Predictions of a model fitted to DFT for materials that may not exist:

ML-DFT (r2SCAN) predicts that TcBe4Si (space group #216) has an energy of formation of -0.19 eV/atom.
ML-DFT (PBEsol) predicts that RuW (space group #227) has a bulk modulus of 319 GPa.
ML-DFT (r2SCAN) predicts that SrPd2O5 (space group #64) (remark: without LO-TO splitting) has a top optical phonon of 675 cm-1.
ML-r2SCAN with HSE06's shift gives amorphous Ge25Sb34Te41 (at.%) (remark: a learned potential made the glass; this method failed a lab check) an estimated Tauc gap of 0.36 eV.
ML-r2SCAN+rVV10 gives layered antiperovskite Na4OI2 (001) on top of rhombohedral alumina (01-12), lattice match 2 (remark: this method failed a lab check) a work of separation of 0.39 J/m².
ML-r2SCAN+rVV10 gives amorphous Ge39As30Sb31 (at.%) (remark: a learned potential made the glass) a Young's modulus of 44.9 GPa.
ML-r2SCAN+rVV10 predicts that CeTi3Fe4O14 (space group #39) has a bulk modulus of 197 GPa.
ML-r2SCAN with HSE06 band edges gives a vacancy on the O sublattice (VO) in SrWO4 (strontium tungstate) (space group #8) (remark: further charges may be stable) a transition level above valence band (+1/0) of 3.76 eV.
ML-r2SCAN+rVV10 predicts that ruthenium (0001)/Ti-terminated Ti2GaC (0001) (211 MAX type) (remark: this method failed a lab check) has a work of separation of 5.82 J/m².
ML-r2SCAN+rVV10 gives rhodium (111)/tantalum nitride (11−20) (ε-TaN structure) (remark: this method failed a lab check) a work of separation of 3.01 J/m².
ML-r2SCAN+rVV10 with HSE06 band edges predicts that rock-salt indium monotelluride (100) deposited on orthorhombic PdP2O6 (210) (remark: this method failed a lab check) has an electron barrier of 2.37 eV.
ML-DFT (r2SCAN) predicts that Sr2Pt3CuSb4 (space group #115) has a phonon-limited resistivity at 300 K of 32.0 μΩ cm.
ML-r2SCAN and HSE06 predicts that PtInF6 (space group P42/ncm) has an electronic permittivity of 2.63.
ML-DFT (r2SCAN) predicts that Sc6Al12In4Co7 (space group #38) has a mean linear thermal expansion at 300 K of 11.3 ppm/K.
ML-hybrid DFT (HSE06) gives Co on Pb's site in PbS (space group Fm-3m) (remark: further charges may be stable) a transition level above valence band (0/-1) of 0.82 eV.
ML-r2SCAN and r2SCAN+rVV10 gives La3CuSnSe7 (space group #173) a static permittivity of 16.6.